Predictions of a model fitted to DFT for materials that may not exist

- AuReGaZr8O20 (Fdd2): ML-r²SCAN ε∞ (r2SCAN) 5.7
- Be8Zn4Te3Se6S3 (Pbcm): ML-r²SCAN high-frequency dielectric constant 6.0
- AgZn2AlS4 (I-42m): ML-r²SCAN high-frequency dielectric constant 5.4
- CdLa3VO8 (Cmcm): ML-HSE high-frequency dielectric constant 3.9
- MnZr4P6O24 (R-3): ML-HSE high-frequency dielectric constant 2.8
- Ga5In3Cd8O20 (P63/mmc): ML-r²SCAN ε∞ (r2SCAN) 4.3
- In2YP3O12 (P3): ML-r²SCAN high-frequency dielectric constant 3.0
- TiVCuSeO7 (P21/c): ML-HSE high-frequency dielectric constant 4.6
- scheelite-type lanthanum orthoarsenate: ML-r²SCAN ε∞ (r2SCAN) 3.8
- Zn2Rb4Cs2O5 (C2/m): ML-HSE high-frequency dielectric constant 3.0
- Tb2BaS4 (Pnma): ML-HSE high-frequency dielectric constant 5.3
- LuOSe (C2/m): ML-r²SCAN high-frequency dielectric constant 6.4
- ThPtRa2O6 (Fm-3m): ML-r²SCAN high-frequency dielectric constant 5.1
- LiCaAsO4 (P31c): ML-r²SCAN high-frequency dielectric constant 2.8
- Cu2InKSb2Te6 (C2/m): ML-HSE high-frequency dielectric constant 16
- KCoMn2O6 (Cmcm): ML-HSE high-frequency dielectric constant 4.5
- MgGe2F6 (P321): ML-r2SCAN+U and HSE06 high-frequency dielectric constant 2.4
- Al2Be2LaO6F (Pmn21): ML-r²SCAN ε∞ (r2SCAN) 3.4
- BaTiF6 (barium fluorotitanate) (F-43m): ML-HSE high-frequency dielectric constant 2.2
- SrCuTe2O6 (Pmn21): ML-HSE high-frequency dielectric constant 3.8
- SiH4Se (Amm2): ML-HSE high-frequency dielectric constant 3.0
- TiCu3NaSe4 (P-43m): ML-HSEsol high-frequency dielectric constant 5.7
- Al2CuAgO4 (C2/c): ML-HSE high-frequency dielectric constant 4.6
- BaGa8Cd7P8S8 (P1): ML-r²SCAN ε∞ (r2SCAN) 7.3
- gamma-zirconium phosphate (Zr(H2PO4)(PO4)·2H2O): ML-r2SCAN and r2SCAN+rVV10 high-frequency dielectric constant 2.6
- Sr2AgBiO6 (P21/c): ML-r²SCAN ε∞ (r2SCAN) 5.9
- MoHf7Ba3As2O24 (P1): ML-r²SCAN ε∞ (r2SCAN) 3.9
- CdYCsS3 (Cmcm): ML-r2SCAN and r2SCAN+rVV10 high-frequency dielectric constant 4.5
- InTl2BS4 (Cc): ML-r²SCAN high-frequency dielectric constant 6.6
- ZrHfYGdO7 (P42nm): ML-r²SCAN high-frequency dielectric constant 4.3
- C6H6O2S (P21/c): ML-r²SCAN ε∞ (r2SCAN) 3.0
- Nb3GaO6 (P6322): ML-r²SCAN ε∞ (r2SCAN) 10